Output of a DFT surrogate for materials that may not exist (not simulated directly):

When Rb2Cd5(OH)4Cl8·2H2O (space group Pc) is calculated with ML-r2SCAN, the hole mass is 6.2 m_e.